Machine-learned estimates follow: all values approximate what the named method would give, and none is a calculation or measurement. Some random noise has been added.

For the pair binding strength (energy by which the neutral pair lies below its separate neutral constituents) of W on the Ga sublattice with interstitial Zn as its nearest neighbour in wurtzite GaN, ML-HSE06 yields 0.0 eV.
For substitutional C placed at the amorphous Al0.6Ti0.4O1.7-on-Si(001) interface (remark: an idealized interface; a learned potential made the glass), the ML-r2SCAN segregation energy (final minus initial energy as the dopant leaves the semiconductor interior for the best interface site) is -1.43 eV.
The ML-r2SCAN interface segregation energy (referenced to the dopant inside the semiconductor, negative if the best interface site attracts it) for an interface between NiAs and SiGe(001) containing B at a site normally held by Si (remark: an idealized interface) is -0.6 eV.
Our ML-r2SCAN+rVV10 estimate of the relaxed work of separation (impurity left on the energetically preferred surface) for γ-LiAlO2-type LiAlO2(100) covered first with 0.89 ML of F and then with Ag(111) (remark: this method failed a lab check: a work of adhesion's change between two substrates) is about 0.8 J/m2.
In the ML-HSE06 description of substitutional Re on the Cu site as a nearest neighbour of an extra H atom between lattice sites in Cu2O (Pn-3m), the binding energy (neutral pair relative to its separate neutral parts, positive if bound) is 2.0 eV.
ML-r2SCAN+rVV10 | an overlayer of Cu(111) on NiSi(011) (MnP structure) with Cl at 0.21 monolayer coverage at the buried interface (remark: this method has passed no lab check, and failed one on pairs that react) | relaxed work of separation | 0.9 J/m2
The entry for As occupying one Si site at an interface site in the Gd3Si5/Si(110) stack (remark: an idealized interface) records the ML-r2SCAN interfacial segregation energy (energy at the preferred interface site, taking the semiconductor interior as zero) as about -1.0 eV.
For an interface holding 2.43 ML of F between K(110) and TiAl-ended antiperovskite-type Ti3AlC(001) (remark: this method has passed no lab check, and failed one on pairs that react), the relaxed film-substrate work of separation at the ML-r2SCAN+rVV10 level of theory is about 0.4 J/m².
Turning to the Ru(0001)/O-ended PdCoO2(0001) (delafossite structure) boundary decorated with 6.3e14 atoms/cm² of S (remark: this method has passed no lab check, and failed one on pairs that react), the ML-r2SCAN+rVV10 work of separation (relaxed, with the impurity staying on whichever surface gives the lower energy) amounts to 0.54 J/m².
The value we adopt for the ML-r2SCAN interfacial segregation energy of Be on the Si sublattice at the GdSi2/Si(001) interface (remark: an idealized interface) is -1.51 eV.
For the capture energy (drop in energy on adding one neutral interstitial to the neutral cluster) of an extra H atom between lattice sites attached to the vacancy-dopant cluster Sb3V in germanium, ML-HSE06 yields 2.1 eV.
As for an overlayer of Cu(111) on B-ended aluminium diboride-type NbB2(0001) with N at a coverage of 0.54 ML at the buried interface (remark: this method has passed no lab check, and failed one on pairs that react), the relaxed work of adhesion with ML-r2SCAN+rVV10 comes out at 1.28 J/m².
ML-HSE06 | Sn on the Si sublattice with Re on the Si sublattice as its nearest neighbour in SiGe | neutral complex binding energy | about 0.3 eV
